Machine-learning estimates, not calculations

tetragonal STO [#140], Fe-Be pair (Fe_Ti–Be_i)
functional: ML-HSE06
remark: shallow levels aren't counted
charge-state transition level (+/0) under the CBM: 0.51 eV

monoclinic HZO [#7], As-W pair (AsO–WHf), an ordered alloy
functional: ML-estimated HSE06
remark: shallow levels aren't counted
charge-state transition level (5+/3+) referenced to the VBM: 1.75 eV

gallium antimonide, Si-Zr pair (SiGa–ZrGa)
functional: ML-predicted HSE06
pairing energy for p-type limit, E_F = E_v (energy released on pairing): -0.19 eV

InP [F-43m], N migration by the interstitial mechanism, zinc-blende, charge -1
functional: estimated HSE06
migration barrier: 1.71 eV

monoclinic hafnia, Be-S pair (BeHf–SO)
functional: surrogate HSE06
pairing energy for (Be_Hf–S_O)^{2-} formed from Be_Hf^{2-} + S_O^{0} (energy released on pairing): 1.65 eV

θ-aluminum oxide [#12], Re-Zr pair (ReAl–ZrAl)
functional: surrogate HSE06
pairing energy for neutral pair from neutral constituents (energy released on pairing): 1.05 eV

silicon, Cl-Li pair (Cl_Si–Li_i)
functional: surrogate HSE06
pairing energy for n-type limit, E_F = E_c (energy released on pairing): 1.09 eV

3C-silicon carbide [#216], Mg interstitial migration, 2+ charge state
functional: ML-predicted r2SCAN
migration barrier: 2.55 eV